Calculated results with some random noise added

{"compound": "zinc-blende SiGe", "system": "vacancy on the Ge sublattice immediately neighbouring O at an interstitial site, an ordered alloy", "method": "approximate HSE06", "remark": "the host may rearrange around v_Ge–O_i(-1); v_Ge–O_i can rearrange into a lower defect; v_Ge(-1) can rearrange into a lower defect", "fixed-charge binding energy (q = -1) [eV]": 3.08}
{"compound": "tetragonal SrTiO3", "system": "substitutional Al on the Ti sublattice next to Mg replacing a Ti atom", "method": "approximate HSE06", "remark": "sensitive to the host's soft mode; the perfect host can distort, which the reference lacks", "Fermi-level-dependent binding energy at the conduction band's bottom [eV]": -0.06}
{"compound": "Hf0.5Zr0.5O2 in hafnia's polar orthorhombic form, with Hf and Zr in alternate (001) planes", "system": "complex of gallium replacing a hafnium atom and a titanium atom occupying a hafnium site", "method": "approximate HSE06", "remark": "some electrons of Ga_Hf–Ti_Hf(-4) may be the host's own; the host may rearrange around Ga_Hf–Ti_Hf(-4); some electrons of Ga_Hf(-3) may be the host's own; the host may rearrange around Ga_Hf(-3)", "equilibrium binding energy at the conduction band's bottom [eV]": -1.13}
{"compound": "monoclinic ZrO2", "space_group": "P21/c", "system": "La occupying one Zr site paired with one Hf atom in place of a host Zr atom at nearest-neighbour distance", "method": "approximate HSE06", "remark": "the host may rearrange around La_Zr(+2)", "binding energy (positive if they attract) (Fermi level at the host's own trapped hole's level) [eV]": 0.13}
{"compound": "hafnon (HfSiO4)", "system": "nearest-neighbor pair of a V_Hf vacancy and P replacing a Si atom", "method": "approximate HSE06", "remark": "P_Si–v_Hf(-5) may not be converged; P_Si–v_Hf can rearrange into a lower defect; v_Hf(-4) may not be converged", "complex binding energy, P_Si(-1) + v_Hf(-4) → P_Si–v_Hf(-5) [eV]": -0.2}
{"compound": "monoclinic HfO2", "system": "complex of substitutional Zr on the Hf site and the H interstitial at nearest-neighbour separation", "method": "approximate HSE06", "pair binding energy for a Fermi level at the conduction band's bottom [eV]": 0.12}
{"compound": "cubic BN", "system": "O substituting for N directly beside H at an interstitial site", "method": "approximate HSE06", "binding energy (Fermi level at the valence band's top) [eV]": -0.96}
{"compound": "hexagonal La2O3", "system": "F on O's site next to a vacancy of O", "method": "approximate HSE06", "remark": "a level of F_O(0) may be missing", "neutral binding energy [eV]": 0.37}
{"compound": "3C-SiC", "space_group": "F-43m", "system": "vacant Si site beside an O_C substitution", "method": "approximate HSE06", "remark": "v_Si can rearrange into a lower defect", "binding energy in the neutral charge state [eV]": 5.58}
{"compound": "rutile SnO2", "space_group": "P42/mnm", "system": "Sb on the Sn sublattice with one H atom in an interstitial position as its nearest neighbour", "method": "approximate HSE06", "binding energy (positive if they attract) (between neutral defects) [eV]": -0.38}
{"compound": "α-quartz SiO2", "system": "Mg on Si's site next to Mg on Si's site", "method": "approximate HSE06", "remark": "Mg_Si–Mg_Si can rearrange into a lower defect; the host may rearrange around Mg_Si(+1); a lower state of Mg_Si(+1) may be missing", "binding energy when E_F lies at the valence band's top [eV]": 1.83}
{"compound": "InGaZnO4", "space_group": "P2/m", "system": "Sn on the In sublattice and Zn on the Ga sublattice on neighbouring sites, an ordered alloy", "method": "approximate HSE06", "binding energy (Fermi level at the valence band's top) [eV]": -0.19}
{"compound": "α-Al2O3", "space_group": "R-3c", "system": "Y_Al substitutional defect with the V_Al defect as its nearest neighbour", "method": "approximate HSE06", "remark": "Y_Al–v_Al(+2) can rearrange into a lower defect; the host may rearrange around Y_Al–v_Al(+2); Y_Al–v_Al can rearrange into a lower defect; v_Al(+2) can rearrange into a lower defect; the host may rearrange around v_Al(+2); v_Al can rearrange into a lower defect", "binding energy (positive if they attract) (Y_Al(0) + v_Al(+2) → Y_Al–v_Al(+2)) [eV]": 0.94}
{"compound": "bixbyite In2O3", "system": "Mg substituting for In beside a F_O substitution", "method": "approximate HSE06", "stabilization energy of the pair in F_O(+1) + Mg_In(0) → F_O–Mg_In(+1) [eV]": 0.35}
{"compound": "cubic diamond (C)", "system": "As-on-C substitution in the first coordination shell of Al substituting for C", "method": "approximate HSE06", "complex binding energy for total charge +2 [eV]": 0.06}
{"compound": "bixbyite Sc2O3", "system": "nearest-neighbor pair of a Zr_Sc substitution and Si replacing a Sc atom", "method": "approximate HSE06", "pair binding energy for a Fermi level at mid-gap [eV]": -0.18}
{"compound": "anatase TiO2", "space_group": "I41/amd", "system": "F on O's site next to Y on Ti's site", "method": "approximate HSE06", "remark": "the host may rearrange around Y_Ti(+1)", "complex binding energy with E_F at the host's own trapped hole's level [eV]": -0.08}
{"compound": "zinc-blende InP", "space_group": "F-43m", "system": "Be_In-S_P pair", "method": "approximate HSE06", "binding energy (positive if they attract) (Be_In(-1) + S_P(+1) → Be_In–S_P(0)) [eV]": 0.02}
{"compound": "beta-Ga2O3", "space_group": "C2/m", "system": "complex of a N_O substitution and substitutional N on the O sublattice", "method": "approximate HSE06", "binding energy of the neutral pair [eV]": 1.65}
{"compound": "cuprite (Cu2O)", "system": "Mg substituting for Cu in the first coordination shell of a single Zn atom replacing Cu", "method": "approximate HSE06", "remark": "the host may rearrange around Mg_Cu–Zn_Cu(0)", "complex binding energy with E_F at mid-gap [eV]": 0.15}
{"compound": "rutile GeO2", "system": "F on O's site next to Si on Ge's site", "method": "approximate HSE06", "neutral-state association energy [eV]": -0.22}
{"compound": "diamond cubic Si", "system": "P_Si-Zn_Si pair", "method": "approximate HSE06", "binding energy (positive if they attract) (Fermi level at mid-gap) [eV]": 1.15}
{"compound": "zinc-blende GaAs", "space_group": "F-43m", "system": "Sn occupying one Ga site as a nearest neighbour of Si substituting for As", "method": "approximate HSE06", "binding energy (positive if they attract) (Si_As(-1) + Sn_Ga(+1) → Si_As–Sn_Ga(0)) [eV]": 0.57}
{"compound": "cubic BAs", "space_group": "F-43m", "system": "nearest-neighbour configuration of Be at a site normally held by B and the Be_B substitutional defect", "method": "approximate HSE06", "binding energy of the neutral pair [eV]": 0.27}